# Machine-learning estimates for real and hypothetical materials (not simulated directly)

When CsInTeO₃BrCl (P1̄, #2) (temperature: 300) is calculated with ML-r2SCAN meta-GGA, the isotopically pure average lattice thermal conductivity at room temperature (r2SCAN, BTE) is 0.53 W m⁻¹ K⁻¹. When Fe₃Mn₅Zr₂K₁₀O₂₀ (Pc, #7) (T = 300 K) is calculated with ML-r2SCAN+U, the lattice thermal conductivity without isotope scattering is 1.49 W m⁻¹ K⁻¹. When Nb₇VSi₂Tc₂₈Ge₁₄ (R3, #146) is calculated with ML-r2SCAN meta-GGA, the plasma frequency is 1.99 eV. We ran an ML model of the study of adsorption in HSE06+D4 (starting from r2SCAN's structures) on the (21̄1̄6) face of ScSiSe₃ (R3̄, #148) and found that its ΔE_ads of S (HSE06-D4) is 0.01 eV. When Pt3Sn(111) on LaPO4(001) (monazite structure) is calculated with ML-r2SCAN+rVV10 with HSE06 band edges, the ΦBn is 3.88 eV. When a film of 3C-Ag(111) on orthorhombic LaAsTe(001) is calculated with ML-r2SCAN+rVV10 with HSE06 band edges (remark: this method failed a lab check), the ΦBn is 0.01 eV. We ran ML-r2SCAN meta-GGA on Ba4AgAuO6 (Cmcm) and found that its shear modulus G is 34.9 GPa. We ran ML-r2SCAN meta-GGA on a neutral N vacancy in Ba3CaGeN4 (Ibca) (N-rich) and found that its formation energy is 1.58 eV. We ran ML-r2SCAN meta-GGA on the (110) face of LiPN₂ (I4̄2d, #122) (from the bulk band edges) and found that its ionization potential is 6.87 eV. We ran ML-r2SCAN+rVV10 with HSE06 band edges on a film of C49 HfGe₂(010) on orthorhombic CuSbS₂(100) (remark: this method failed a lab check) and found that its ΦBn is 0.67 eV. We ran ML-r2SCAN+U on SrNiTe₂O₈ (R3̄, #148) and found that its electron effective mass is 0.44 m_0. When the (112) face of SnFe₇As₇P (I4̄m2, #119) is calculated with ML-r2SCAN meta-GGA, the HCOO adsorption energy (r2SCAN) is -1.57 eV. When the Si₁₋ₓGeₓ (x = 0.71875)/Si₁₋ₓSnₓ (x = 0.125) interface, (001) orientation, at the in-plane lattice constant of Si₀.₈₇₅Sn₀.₁₂₅ is calculated with ML-HSE06 with spin–orbit coupling (remark: this method failed a lab check), the ΔEv (Si₀.₂₈₁₂₅Ge₀.₇₁₈₇₅ relative to Si₀.₈₇₅Sn₀.₁₂₅) is 0.27 eV. We ran an ML model of the study of adsorption in HSE06 (starting from r2SCAN's structures) on the (001) face of Rh₂CsO₄ (P2₁/m, #11) and found that its OH adsorption energy (HSE06) is 1.47 eV. We ran ML-r2SCAN+rVV10 on the (001) face of SnCa₂S₄ (I4̄2d, #122) and found that its ionization potential is 5.90 eV. When a-SiMgZrAlOxNy (Si:Mg:Zr:Al = 53:29:10:8, O:N = 73:27) is calculated with ML-r2SCAN+rVV10 (remark: a learned potential made the glass), the formation energy E_f is -2.52 eV/atom. When TlLi₂AsS₄ (I4̄2m, #121) is calculated with ML-r2SCAN meta-GGA, the electron effective mass is 0.64 m_0. When the AlAs₁₋ₓSbₓ (x = 0.125)/In₀.₃₇₅Al₀.₂₅Ga₀.₃₇₅As interface, (001) orientation, at the in-plane lattice constant of In₀.₀₅Ga₀.₉₅As is calculated with ML-HSE06 with spin–orbit coupling (remark: this method failed a lab check), the ΔEv (AlAs₀.₈₇₅Sb₀.₁₂₅ relative to In₀.₃₇₅Al₀.₂₅Ga₀.₃₇₅As) is -0.27 eV. We ran ML-HSEsol on strontium zinc oxide (P3₁21, #152) (remark: without LO-TO splitting) and found that its highest optical phonon frequency at Γ is 668 1/cm. We ran ML-r2SCAN meta-GGA on Co₃Cd/HfO₂ (remark: a learned potential made the glass) and found that its unrelaxed W_sep is 0.77 J m-2. We ran ML-r2SCAN+rVV10 on a neutral Pd monovacancy (V_Pd) in Pd₂TaSe₄ (P2₁/m, #11) (Pd-rich conditions) and found that its formation energy is 1.47 eV. We ran ML-HSE06 with spin–orbit coupling on ZnSe/Zn0.9375Cd0.0625Se on GaAs(001) (remark: this method failed a lab check) and found that its ΔEc (Zn₀.₉₃₇₅Cd₀.₀₆₂₅Se relative to ZnSe) is -0.08 eV. When a-Si₀.₄₅Te₀.₃₆Se₀.₁₉ is calculated with ML-r2SCAN meta-GGA (remark: a learned potential made the glass), the low-frequency dielectric constant is 9.5. We ran ML-r2SCAN meta-GGA on a stack with a mixed oxide of tantalum (50%) and thulium (50%) between amorphous SiO₂ and amorphous HfO₂ (remark: a learned potential made the glass; this method failed a lab check; the HfO2 is largely crystalline) and found that its gate threshold voltage shift is -0.083 V. When cubic SrMg(100) on top of hexagonal NbB₂(0001) is calculated with ML-r2SCAN+rVV10 (remark: this method failed a lab check), the ideal work of separation is 3.33 J m-2. We ran ML-r2SCAN with hybrid band edges on amorphous Zr2Sc2O7 on 4H-SiC (remark: a learned potential made the glass; this method failed a lab check) and found that its ΔEc (Zr₂Sc₂O₇ relative to 4H-SiC) is 0.42 eV. When a ZrGe/Ge(110) stack is calculated with ML-r2SCAN meta-GGA, the interfacial energy γ is 1.04 J m-2. When La₃Sb₁₅Pb₃O₄₀ (R3̄m, #166) is calculated with ML-r2SCAN meta-GGA (remark: without LO-TO splitting), the highest optical phonon frequency at Γ is 795 1/cm. We ran ML-r2SCAN+rVV10 on P4/nmm LaSF(001) on R-3c Al2O3(0001) (remark: this method failed a lab check) and found that its ideal work of separation is 0.85 J m-2. We ran ML-r2SCAN meta-GGA on a-Si₀.₆₇Mg₀.₃Ti₀.₀₃O₁.₇ (remark: a learned potential made the glass) and found that its estimated E_gap (incl. tail states) is 3.49 eV. When a-Ta₀.₇₆Mg₀.₂₄O₂.₁₄ is calculated with ML-r2SCAN+rVV10 (remark: a learned potential made the glass), the mass density (ρ) is 7.13 g/cm³. We ran ML-r2SCAN meta-GGA on Sc12Ga15CoNiIr3 (P1) and found that its estimated electronic band gap is 0.00 eV.